Estimates for ideal, clean interfaces

ML-estimated r²SCAN+rVV10 run on SrCaSn(001)/Li2PdO2(011) interface finished: work of interfacial separation = 0.8 J m-2
ML-estimated r²SCAN+rVV10 run on Fe2P-structured Pd2Si(0001)–Zr(0001) interface (remark: this method has passed no lab check, and failed one on pairs that react) finished: work of separation (WoS) = 3.8 J m-2